Estimates for ideal, clean interfaces

- I41/a SrAu2O4(112) on P-4m2 InGaSb2(100) [zincblende (110)]: estimated r2SCAN+rVV10 work of separation 2.18 J/m²
- P6/mmm LaCu2(10-10) on I4/mmm Bi2O2Se(103): estimated r2SCAN+rVV10 (remark: this method failed a lab check: work of separation) work of separation 2.12 J/m²
- NaCl (110) [Fm-3m] grown on Sr2B2O5 (100) [P2_1/c]: estimated r2SCAN+rVV10 work of separation 0.45 J/m²
- ZrW2 (111) [Fd-3m] grown on CoPt (100) [P4/mmm]: estimated r2SCAN+rVV10 work of separation 5.27 J/m²
- Pm-3m VTc(110) on C2/m Ta2Te3(20-1): estimated r2SCAN+rVV10 work of separation 1.68 J/m²
- PbTe (100) [Fm-3m] grown on NdAlO3 (01-12) [R-3c]: estimated r2SCAN+rVV10 work of separation 0.7 J/m²
- Cr2AlC (0001) [P6_3/mmc] grown on LaInO3 (110) [Pnma]: estimated r2SCAN+rVV10 (remark: this method failed a lab check: work of separation) work of separation 2.95 J/m²
- PbO (100) [Pbcm] grown on Mg3Sb2 (10-11) [P-3m1]: estimated r2SCAN+rVV10 work of separation 0.4 J/m²
- Ta2N (11-2-1) [P-31m] grown on GeTe (110) [Fm-3m]: estimated r2SCAN+rVV10 (remark: this method failed a lab check: work of separation) work of separation 1.94 J/m²
- Re(0001) on LiCl(110) (rock salt structure): estimated r2SCAN+rVV10 (remark: this method failed a lab check: a work of adhesion's change between two substrates) work of separation 0.5 J/m²
- Rh2P (110) [Fm-3m] grown on Nb4O5 (100) [P4_2/nmc]: estimated r2SCAN+rVV10 work of separation 3.37 J/m²
- In(101) on SrO-ended SrTiO3(001) (cubic perovskite structure): estimated r2SCAN+rVV10 (remark: this method failed a lab check: a work of adhesion's change between two substrates) work of separation 0.62 J/m²